A fitted model's guesses for known or invented materials (not simulated directly)

BL Pt₂TlS₃ was studied in ML-r2SCAN+rVV10 (remark: this method failed a lab check), where its separation work equals 0.49 J/m^2.